Estimates, from a fitted model

# ML-estimated forbidden gap [eV]; ML-estimated melting point [K]; ML-estimated Debye temperature Θ_D [K]; ML-estimated coefficient of thermal expansion [10⁻⁶ K⁻¹]
Cs1.3Rb0.7MgSn3Se8, 1.97 950 151 19.8
PrTe2Tl, 0.94 1400 152 16.5
BaPdO3, 1.74 1600 287 11.0
In0.16Ga0.84As0.8P0.2, 1.52 1300 327 6.4
BaMgSnSe4, 2.14 1300 190 13.1
BiSeIS3, 1.42 670 153 20.7
As0.5P1.5Se3, 2.07 650 166 22.5
CsDy2I7, 3.59 970 101 31.2
Cd0.98Zn0.02Se, 1.74 1500 184 3.9
SeI2N4O14, 3.62 460 215 30.7
In1.79Cu0.21Se2.5, 1.24 1200 184 11.1
Al3SbP2, 1.85 1800 408 3.8
GdTlS2, 2.19 1600 204 14.7
Sn0.96Hf0.04O2, 3.96 2100 547 3.9
CsPrS3Zn, 3.20 1500 213 19.9
Lu0.6Ho0.4VO4, 3.66 2000 409 4.6